Calculated results with some random noise added

Task: estimate the approximate HSE06 result for the nearest-neighbour configuration of the Zr-on-Al substitution and the H interstitial in alpha-Al2O3 [R-3c].
Answer: E(-1/-2) − E_VBM 8.09 eV

Q: What does approximate HSE06 give for the nearest-neighbour pair of the F-on-O substitution and a vacancy on the O sublattice in alpha-BeO?
A: The +1/0 level, VBM-referenced is 6.6 eV.

Q: What does approximate r2SCAN give for O_i^0 in BAs (zinc-blende)?
A: The long-range migration barrier (in all three dimensions) is 2.49 eV.

Q: What does approximate HSE06 give for N at a site normally held by O directly beside the Sc_Zr substitutional defect in baddeleyite (ZrO2) (remark: N_O–Sc_Zr(+4) may not be converged; the host may rearrange around Sc_Zr(+1))?
A: The binding energy for E_F pinned at the host's own trapped hole's level is 0.82 eV.